Estimates for ideal, clean interfaces

| compound | functional | remark | work of separation [J/m²] |
|---|---|---|---|
| Cmcm V2B3(111) on P4/nmm AgLaOS(001) | ML-predicted r²SCAN+rVV10 | this method failed a lab check: work of separation | 1.81 |
| orthorhombic W2C(010)/cubic Ti2C(111) stack | ML-predicted r²SCAN+rVV10 | - | 5.4 |
| tetragonal CoPt(101)/triclinic In4Sn3O12(001) stack | ML-predicted r²SCAN+rVV10 | this method failed a lab check: work of separation | 1.74 |
| cubic CdTe(110)/perovskite NdScO3(100) stack | ML-predicted r²SCAN+rVV10 | - | 0.54 |
| I4/mcm Ta2B(101) on P4/nmm Ta2Se(001) | ML-predicted r²SCAN+rVV10 | - | 1.86 |
| hexagonal Co(10-10)/hexagonal CaAgAs(0001) stack | ML-predicted r²SCAN+rVV10 | this method failed a lab check: work of separation | 1.34 |
| α-Pa(110)/hexagonal NbN(10-11) stack | ML-predicted r²SCAN+rVV10 | - | 4.04 |
| orthorhombic LaAsTe(100)/hexagonal GaN(10-10) stack | ML-predicted r²SCAN+rVV10 | - | 1.08 |
| P21/m TaSe3(001) on P42/mnm MoO2(100) | ML-predicted r²SCAN+rVV10 | - | 0.32 |
| hexagonal LaCu2(0001)/cubic Li2Se(111) stack | ML-predicted r²SCAN+rVV10 | this method failed a lab check: work of separation | 0.95 |
| monoclinic TaAs2(10-1)/rock-salt ThSe(100) stack | ML-predicted r²SCAN+rVV10 | - | 1.62 |
| I4/mmm Mn2Au(103) on P4/mmm FePd(101) | ML-predicted r²SCAN+rVV10 | - | 3.05 |
| TiAl(101) on Li2O(111) (antifluorite structure) | ML-predicted r²SCAN+rVV10 | this method failed a lab check: a work of adhesion's change between two substrates | 0.81 |
| TiSi2(010) (Fddd)/hexagonal TaSi2(0001) stack | ML-predicted r²SCAN+rVV10 | - | 4.14 |
| Fm-3m Rh(100) on Fm-3m NiO(100) | ML-predicted r²SCAN+rVV10 | this method failed a lab check: work of separation | 1.7 |
| Zn(0001) on CaO(001) (rock salt structure) | ML-predicted r²SCAN+rVV10 | this method failed a lab check: a work of adhesion's change between two substrates | 0.75 |